Output of a DFT surrogate for real and hypothetical materials (not first-principles results)

## BaSrH₂Se₂I₂ [C2/m, monoclinic]
ML-HSE06 hybrid DFT results
predicted E_gap: 4.2 eV

## RbLiBiBr₅ [C2/c, monoclinic]
ML-HSE06 hybrid DFT results
predicted E_gap: 3.6 eV

## BaCo4InO7 [P1]
ML-HSE06 hybrid DFT results
predicted E_gap: 1.8 eV

## TlCl₅ [Cmcm, orthorhombic]
ML-HSE06 hybrid DFT results
predicted E_gap: 2.3 eV

## CsKRb₂Nb₂Ag₂S₈ [Pm, monoclinic]
ML-HSE06 hybrid DFT results
predicted E_gap: 2.9 eV

## CaTiO₃ [I4/mcm, tetragonal]
ML-HSE06 hybrid DFT results
predicted E_gap: 3.8 eV

## AlInSnTe₂S₂ [Pc, monoclinic]
ML-HSE06 hybrid DFT results
predicted E_gap: 1.8 eV

## Li₃Nd₃Mo₂S₁₂ [P3, trigonal]
ML-HSE06 hybrid DFT results
remark: 4f levels left out
predicted E_gap: 1.4 eV

## Be₂POF₅ [P3, trigonal]
ML-HSE06 hybrid DFT results
predicted E_gap: 6.4 eV

## LiCa₆ScSn₄Os [P1, triclinic]
ML-HSE06 hybrid DFT results
predicted E_gap: 0.4 eV

## Na₂Si₂GeS₆ [Cc, monoclinic]
ML-HSE06+D3 results
predicted E_gap: 3.6 eV

## Hg₂Ga₂S₅ [C2, monoclinic]
ML-GW (G0W0 from r²SCAN) results
predicted E_gap: 2.3 eV

## Y₁₀Te₃O₂₄ [P4/mmm, tetragonal]
ML-GW (G0W0 from r²SCAN) results
predicted E_gap: 4.9 eV

## SrTmMgFeO₈ [I4₁/amd, tetragonal]
ML-HSE06 hybrid DFT results
remark: 4f levels left out
predicted E_gap: 2.2 eV

## Nb₂Bi₂O₇ [P2₁, monoclinic]
ML-HSE06 hybrid DFT results
predicted E_gap: 0.9 eV

## Ga₄Sb₃As [P-43m, cubic]
ML-QSGW results
predicted E_gap: 0.6 eV

## YNbF₆ [Cmmm, orthorhombic]
ML-GW (G0W0 from r²SCAN) results
predicted E_gap: 3.3 eV

## Si16H13BrO [P-1]
ML-HSE06 hybrid DFT results
predicted E_gap: 2.7 eV

## AgCaAlF6·H2O [P21/c]
ML-HSE06 hybrid DFT results
predicted E_gap: 5.1 eV

## C₂₆H₃₀N₈O₆W₂ [P-1, triclinic]
ML-HSE06 hybrid DFT results
predicted E_gap: 2.9 eV

## Ca₁₂Te₂Se₄N₃ [I4/mmm, tetragonal]
ML-HSE06 hybrid DFT results
predicted E_gap: 0.0 eV

## Os3Ga2As5 [I4/mmm]
ML-HSE06 hybrid DFT results
predicted E_gap: 0.0 eV

## Pr₃(BO₃)₂F₃ [C2/c, monoclinic]
ML-HSE06 hybrid DFT results
remark: 4f levels left out
predicted E_gap: 7.0 eV

## CuNiO3 [Imm2]
ML-HSE06 hybrid DFT results
predicted E_gap: 0.0 eV

## Mn₃O₄F₂ [Cm, monoclinic]
ML-HSE06 hybrid DFT results
predicted E_gap: 2.0 eV

## ScBeCF [P63mc]
ML-HSE06 hybrid DFT results
predicted E_gap: 2.2 eV

## CsBaRhF₆ [F-43m, cubic]
ML-HSE06 hybrid DFT results
predicted E_gap: 4.6 eV

## Fr₂InAs₃S₉ [P3m1, trigonal]
ML-HSE06 hybrid DFT results
predicted E_gap: 2.5 eV

## BiGaO₃ [R-3c, rhombohedral]
ML-HSE06 hybrid DFT results
predicted E_gap: 3.6 eV

## YBiMg2O6 [R3]
ML-G0W0 from HSE06 with spin-orbit coupling results
predicted E_gap: 4.3 eV

## CsMgPS₄ [P2₁/m, monoclinic]
ML-HSE06 hybrid DFT results
predicted E_gap: 3.7 eV

## PrNiO3 [R-3c]
ML-HSE06 hybrid DFT results
remark: 4f levels left out
predicted E_gap: 0.0 eV